{"formula": "a-W48Fe46Nb6 (at.%)", "xc": "ML-r²SCAN", "remark": "a learned potential made the glass", "formation energy [eV/atom]": 0.3}